Rough figures, taken from calculations and perturbed at random.

The approximate DFT-r2SCAN transition level above valence band (+1/0) for the silicon–vacancy complex (Si_Al–v_Al) in corundum (Al₂O₃) (remark: Si_Al–v_Al can rearrange into a lower defect) is about 0.1 eV.
Result for the P-on-As substitutional defect at the interface of Al₀.₂₅Ga₀.₇₅As on (001)-oriented GaAs (1.56×10¹⁴ per cm²), approximate DFT-r2SCAN level, shift of the band offsets (Al0.25Ga0.75As less GaAs): about 0.02 eV.
The approximate DFT-HSE06 number for the binding energy (positive if they attract) (between neutral defects) of the aluminum–nitrogen complex (Al_C–N_C) in cubic diamond (C) is about 5.97 eV.
Next is diffusion of silver-site tungsten via silver vacancies in fcc Ag (remark: The lowest form has the vacancy as far from the guest as the definition allows, so they may repel, and be kept together only by the definition), where approximate DFT-r2SCAN puts the activation energy of diffusion at about 2.1 eV.
As for Mn migration by the vacancy mechanism in Mo (Im-3m, bcc, on Mo's site, paired with a vacancy of Mo), the activation energy of diffusion with approximate DFT-r2SCAN comes out at about 4.92 eV.
The approximate DFT-r2SCAN value of the segregation energy per defect for a Σ11(113) grain boundary in Cu with O at interstitial site 1 (3-fold supercell) is -1.13 eV.
For the hole barrier from the lower sheet into the upper of a bilayer with HfS₂ on top of SbI₃ (remark: this method failed a lab check: barrier for holes), approximate r2SCAN+rVV10 with HSE06 band edges yields about 0.16 eV.
Property: unrelaxed work of separation; system: largely disordered Lu on amorphous HfO2 with 4.5 O/nm² between them (remark: a learned potential made the glass); approximate DFT-r2SCAN value: about 4.58 J/m².
Note on titanium-site magnesium (Mg_Ti) in anatase (O₂Ti): metastable transition level below conduction band (0/-1) with approximate DFT-HSE06 is 2.5 eV.
With the approximate DFT-HSE06 functional, the binding energy (positive if they attract) (between neutral defects) for the aluminum–carbon complex (Al_Si–C_N) in beta-N₄Si₃ works out to 0.9 eV.
Checked the approximate DFT-r2SCAN segregation energy at the deepest site for Ru alloyed with Rh (T = 900 K) and got -0.23 eV.
Approximate DFT-r2SCAN | crystalline Hf₃Ti on a-ZrO₂ (remark: a learned potential made the glass) | unrelaxed work of separation | 5.1 J/m²
The table lists the approximate DFT-r2SCAN lowest energy found relative to the nearest pair (charge +1, 3.73 Å apart) for the calcium–fluorine complex (Ca_Ga–F_N) in hexagonal GaN as about 1.41 eV.
Next is the titanium–nitrogen complex (Ti_Hf–Nᵢ) in monoclinic HfO₂ (#14) (remark: Ti_Hf–N_i(+5) may not be converged; Ti_Hf–N_i can rearrange into a lower defect), where approximate PBE0 puts the transition level above valence band (+5/+3) at about 0.54 eV.
In the approximate r2SCAN+rVV10 with HSE06 band edges description of ThOS(001) on a HfSe₃(001) substrate, the conduction offset (film less substrate) is 0.1 eV.
Approximate DFT-r2SCAN energy relative to the main interface site (as an interstitial, in the interior of GaN) for F_i at the Al₀.₂₅Ga₀.₇₅N/GaN(0001) heterointerface (2.85×10¹⁴ per cm²): 0.11 eV.
Evaluating the migration barrier (along [0 1 0]) for Bᵢ diffusion in orthorhombic F₃Y (3+ charge state) with approximate DFT-r2SCAN gives about 1.0 eV.
